Machine-learning estimates, not calculations

hexagonal PtSb(10-10)/tetragonal GeO<sub>2</sub>(110) junction by ML-r²SCAN+rVV10 (remark: this method failed a lab check: work of separation) → work of separation 0.52 J/m²
tetragonal Ba<sub>4</sub>Sb<sub>2</sub>O(001)/NaCl-type TbN(100) junction by ML-r²SCAN+rVV10 → work of separation 0.5 J/m²
cubic Co<sub>2</sub>MnSi(211)/hexagonal ZnO(10-10) junction by ML-r²SCAN+rVV10 (remark: this method failed a lab check: work of separation) → work of separation 1.72 J/m²
I4/mmm WSi2(001) on Pn-3m SiC2N4(100) by ML-r²SCAN+rVV10 (remark: this method failed a lab check: work of separation) → work of separation 1.4 J/m²
rhombohedral MgPSe<sub>3</sub>(0001)/rhombohedral YOF(0001) junction by ML-r²SCAN+rVV10 → work of separation 0.37 J/m²
Pm-3n Nb3Te(110) on Cmcm HfSi2(010) by ML-r²SCAN+rVV10 → work of separation 4.73 J/m²
Fm-3m NdSb(100) on P4/mmm TiAl(110) by ML-r²SCAN+rVV10 → work of separation 1.6 J/m²
hexagonal Re(10-10)/trigonal La<sub>2</sub>O<sub>2</sub>S(0001) junction by ML-r²SCAN+rVV10 (remark: this method failed a lab check: work of separation) → work of separation 1.37 J/m²